Estimated by a model fitted to DFT

crystal & symmetry & system & theory & remark & result \\
\hline
Al2O3 & C2/m & W migration by the interstitial mechanism, θ-phase, charge 0 & ML-predicted r2SCAN & - & migration barrier 0.81 eV \\
rock-salt MgO & - & complex of As on the O site and a C_O substitution & ML-estimated HSE06 & shallow levels aren't counted & (+2/+1) level measured from the valence band maximum 2.24 eV \\
wurtzite GaN & - & nearest-neighbor pair of interstitial N and Y in place of one Ga atom & ML-predicted HSE06 & - & complex binding energy with E_F at the conduction band's bottom 0.52 eV \\
zinc-blende InP & - & Zr on In's site next to a vacancy of P & ML-HSE06 & - & binding energy when E_F lies at the conduction band's bottom 0.47 eV \\